Crystal	Space group	System	Method	Remark	Result
HfNiIr2	P4/mmm	-	ML-r²SCAN	-	G-modulus 137 GPa
Sb(0001)–ML PtSe2 interface	-	-	ML-r²SCAN+rVV10 with HSE06 band edges	this method failed a lab check	n-type barrier height 0.41 eV
(01-13)-oriented Ta2Ru surface	P-3m1	-	ML-r²SCAN	-	WF 4.29 eV
Au(001) coating on Al-terminated Nb2AlC(0001)	-	-	ML-r²SCAN+rVV10	this method failed a lab check	work of separation (WoS) 3.51 J/m²
(20-1)-oriented NiOsO4 surface	C2/m	-	ML-RPBE	-	RPBE Ead(OH) 1.11 eV
TaNb3N5	Cm	(010) surface	ML-RPBE	-	H adsorption energy (RPBE) -0.07 eV
CeIn2Ge2	P4/nmm	-	ML-r²SCAN	-	G-modulus 14.6 GPa
Ga10Ge25S60Se5 glass	-	-	ML-r²SCAN+D3	a learned potential made the glass	predicted energy gap excluding band tails 2.14 eV